| compound | symmetry | case | functional | tensile surface stress averaged over directions [N/m] |
|---|---|---|---|---|
| Pb15InTe16 | No. 229 | (112) facet | ML-DFT (r2SCAN) | 0.2 |
| Sc10Al6Mo6C5 | No. 99 | (001) facet | ML-DFT (r2SCAN) | 1.3 |
| Pd4Ag3 | No. 71 | (010) facet | ML-DFT (r2SCAN) | 1.7 |
| C2H8Cl2N4O2Zn | No. 2 | (010) facet | ML-r²SCAN+rVV10 | 0.1 |
| UTeBr | No. 62 | (100) facet | ML-DFT (r2SCAN) | 0.5 |
| B5Sn3N | P63/mcm | (10-11) surface | ML-DFT (r2SCAN) | 0.8 |
| LiGeSbSe3 | No. 12 | (40-1) facet | ML-r²SCAN+rVV10 | 0.1 |
| Hg2BeTe2Se | No. 36 | (100) facet | ML-r²SCAN+rVV10 | 0.2 |